Output of a DFT surrogate for possibly hypothetical materials (not calculations):

When the Y(0001)–TiO2-ended BaTiO3(001) interface is calculated with ML-r2SCAN+rVV10 with HSE06 band edges, the electron barrier is -0.12 eV.
We ran ML-r2SCAN+rVV10 with HSE06 band edges on Y(0001) on ScPO4(100) (zircon structure) and found that its electron barrier is 1.37 eV.
When the Sn(100)–polar orthorhombic hafnia-type ZrO2(100) interface is calculated with ML-r2SCAN+rVV10 with HSE06 band edges, the electron barrier is 1.31 eV.
When the Sb(0001)–KCl(110) interface is calculated with ML-r2SCAN+rVV10 with HSE06 band edges, the electron barrier is 3.51 eV.